Estimates for ideal, clean interfaces

Task: estimate the surrogate r2SCAN+rVV10 result for TiRu(111)/Cu(100).
Answer: separation work 3.6 J/m²

Task: estimate the surrogate r2SCAN+rVV10 result for P63/mmc InSe(0001) on I4/mcm BaTe2(112).
Answer: separation work 0.31 J/m²

Q: What does surrogate r2SCAN+rVV10 give for Cu3Au(111) on TiN(110) (rock salt structure) (remark: this method has passed no lab check, and failed one on pairs that react)?
A: The ideal work of separation (W_sep) is 2.57 J/m².

Q: What does surrogate r2SCAN+rVV10 give for C2/c Y2SiO5(10-1) on Pnma YF3(010)?
A: The separation work is 1.01 J/m².

Task: estimate the surrogate r2SCAN+rVV10 result for Rb₂HgO₂(110)/MoO₃(100).
Answer: separation work 0.31 J/m²

Task: estimate the surrogate r2SCAN+rVV10 result for Mo₃Ga(110)/Cu(100).
Answer: separation work 3.92 J/m²

Task: estimate the surrogate r2SCAN+rVV10 result for monoclinic MoO₂(010)/MoN(11-20).
Answer: separation work 2.55 J/m²

Q: What does surrogate r2SCAN+rVV10 give for MgF₂(100)/ZnGa₂O₄(100)?
A: The separation work is 0.95 J/m².

Q: What does surrogate r2SCAN+rVV10 give for P-6m2 NbN(10-10) on I-42d CuPN2(101) (remark: this method failed a lab check: work of separation)?
A: The separation work is 1.69 J/m².

Q: What does surrogate r2SCAN+rVV10 give for P-3m1 PdTe2(0001) on Cmcm ZrSi2(021)?
A: The separation work is 1.11 J/m².

Task: estimate the surrogate r2SCAN+rVV10 result for P21/m Pt6Si5(001) on P63/mmc Dy(0001).
Answer: separation work 4.16 J/m²

Q: What does surrogate r2SCAN+rVV10 give for BaBiO₃(10-1)/PtO₂(010)?
A: The separation work is 1.89 J/m².

Q: What does surrogate r2SCAN+rVV10 give for the Na(110)/NaCl(001) interface (remark: this method failed a lab check: a work of adhesion's change between two substrates)?
A: The ideal work of separation (W_sep) is 0.19 J/m².

Task: estimate the surrogate r2SCAN+rVV10 result for the Cr(110)/Mo₂N(001) interface (remark: this method has passed no lab check, and failed one on pairs that react).
Answer: ideal work of separation (W_sep) 3.97 J/m²

Q: What does surrogate r2SCAN+rVV10 give for DyH₂(110)/Li₂PdO₂(001) (remark: this method failed a lab check: work of separation)?
A: The separation work is 1.4 J/m².

Task: estimate the surrogate r2SCAN+rVV10 result for the Ni(001)/WO₂(100) interface (remark: this method has passed no lab check, and failed one on pairs that react).
Answer: ideal work of separation (W_sep) 2.59 J/m²